Machine-learning estimates, not calculations

- YF₃ [No. 62], interstitial arsenic (Asᵢ) diffusion, orthorhombic, singly negative: ML-DFT (r2SCAN) migration barrier 0.57 eV
- GaAs [F-43m], P migration by the vacancy mechanism, zinc-blende, on As's site, paired with a vacancy of As, charge -2: ML-hybrid DFT (HSE06) migration barrier 2.55 eV
- Al₂O₃ [No. 167], aluminum-vacancy-assisted migration of aluminum-site rhenium, corundum, singly positive: estimated DFT (r2SCAN) migration barrier 3.03 eV
- MoS₂ [No. 194], interstitial phosphorus (Pᵢ) diffusion, bulk 2H, singly positive: ML-predicted DFT (r2SCAN) migration barrier 0.92 eV
- Sc₂O₃ [No. 206], oxygen-vacancy-assisted migration of oxygen-site arsenic, bixbyite, singly positive: estimated hybrid DFT (HSE06) migration barrier 2.27 eV
- TiO₂ [No. 136], interstitial copper (Cuᵢ) diffusion, rutile, triply positive: ML-hybrid DFT (HSE06) migration barrier 0.55 eV
- C [No. 227], carbon-vacancy-assisted migration of carbon-site palladium, diamond-cubic, singly positive: ML-predicted DFT (r2SCAN) migration barrier 8.32 eV
- In₂O₃ [No. 206], interstitial tantalum (Taᵢ) diffusion, bixbyite, doubly positive: ML-hybrid DFT (HSE06) migration barrier 1.86 eV